None of the values below was calculated or measured; each is a machine-learned estimate of what the named method would yield. Some random noise has been added.

The estimated r2SCAN data give the segregation energy (final minus initial energy as the dopant leaves the semiconductor interior for the best interface site) for a single Mg atom replacing Si located at the Si(001)/Ta2Ni (relaxed from COD 1524530) boundary (remark: an idealized interface) as -3.61 eV.
Next is interstitial H at the junction of Bi and Ge(111) (remark: an idealized interface), where estimated r2SCAN puts the segregation energy (energy change on moving the dopant from inside the semiconductor to its most stable interface site) at -0.91 eV.
Density functional theory with estimated r2SCAN puts the bulk-to-interface segregation energy for interstitial Na where ScIr meets Si(111) (remark: an idealized interface) at -0.5 eV.
Using estimated r2SCAN, we find that the segregation energy (best interface site versus semiconductor bulk, negative values favour pile-up) for the In (body-centred tetragonal)/Ge(001) interface with a single H interstitial (remark: an idealized interface) is about -0.9 eV.
